Estimates, from a fitted model

Property summary for Ba₂Yb₀.₂Y₀.₈NbCe₀.₀₁₈O₆.₀₃₆: ML-estimated static dielectric constant, 41.

Property summary for ZnBi2TeSe3: ML-estimated thermal conductivity, 0.0047 W/(cm K).